Estimated by a model fitted to DFT

crystal	method	remark	work of separation [J/m²]
HfSi<sub>2</sub> (010) on a polar orthorhombic ZrO<sub>2</sub> (100) substrate	ML-estimated r2SCAN+rVV10	this method failed a lab check: work of separation	2.46
Fd-3m LuRh2(111) on R-3c Ni3C(01-12)	ML-estimated r2SCAN+rVV10	-	4.49
CuAu(101) on NiGe(111) (MnP structure)	ML-estimated r2SCAN+rVV10	this method has passed no lab check, and failed one on pairs that react	2.33
V<sub>3</sub>Ge (110) on a LiBr (110) substrate	ML-estimated r2SCAN+rVV10	this method failed a lab check: work of separation	0.91
F-43m BeS(110) on P-3m1 Nd2O3(0001)	ML-estimated r2SCAN+rVV10	-	1.15
HfB<sub>2</sub> (0001) on a MgI<sub>2</sub> (0001) substrate	ML-estimated r2SCAN+rVV10	this method failed a lab check: work of separation	0.45
Cr<sub>3</sub>Si (110) on a CuAu (110) substrate	ML-estimated r2SCAN+rVV10	-	3.76
Ti<sub>5</sub>Se<sub>4</sub> (110) on a NbGa<sub>3</sub> (001) substrate	ML-estimated r2SCAN+rVV10	-	1.47
Cmc21 WP2(010) on Pna21 ZnGeN2(010)	ML-estimated r2SCAN+rVV10	this method failed a lab check: work of separation	1.64
KDyS<sub>2</sub> (10-14) on a Ba<sub>3</sub>TiS<sub>5</sub> (001) substrate	ML-estimated r2SCAN+rVV10	-	0.66
P63/mcm Ti5Si3(0001) on P63/m Si3N4(0001)	ML-estimated r2SCAN+rVV10	this method failed a lab check: work of separation	3.78
MoP<sub>2</sub> (010) on a KHgF<sub>3</sub> (100) substrate	ML-estimated r2SCAN+rVV10	this method failed a lab check: work of separation	1.47
P63/mmc Nd(0001) on I4/m Nb5Se4(110)	ML-estimated r2SCAN+rVV10	-	1.94
AuZn (110) on a SrTl (100) substrate	ML-estimated r2SCAN+rVV10	-	1.94
LaRu<sub>2</sub> (100) on a Pd<sub>3</sub>Te<sub>2</sub> (010) substrate	ML-estimated r2SCAN+rVV10	-	2.91
Be (0001) on a Ca<sub>2</sub>AsI (10-14) substrate	ML-estimated r2SCAN+rVV10	this method failed a lab check: work of separation	0.94
TaN (11-20) (P-6m2) on a ScNbO<sub>4</sub> (110) substrate	ML-estimated r2SCAN+rVV10	this method failed a lab check: work of separation	2.71
Si (111) on a KBr (110) substrate	ML-estimated r2SCAN+rVV10	-	0.63
I4/mmm In(001) on a P63/mmc BaNiO3(11-20) substrate	ML-estimated r2SCAN+rVV10	this method failed a lab check: work of separation	1.42
Re (10-10) on a Fe<sub>4</sub>N (111) substrate	ML-estimated r2SCAN+rVV10	-	5.59
AgAlS<sub>2</sub> (101) on a KAuO<sub>2</sub> (010) substrate	ML-estimated r2SCAN+rVV10	-	0.36
Fd-3m MgIn2S4(100) on Fm-3m K2S(110)	ML-estimated r2SCAN+rVV10	-	0.64
P-3m1 SnS2(0001) on P63mc AlN(0001)B	ML-estimated r2SCAN+rVV10	-	0.81
Hf<sub>3</sub>Si<sub>2</sub> (100) on a Pd (100) substrate	ML-estimated r2SCAN+rVV10	-	5.04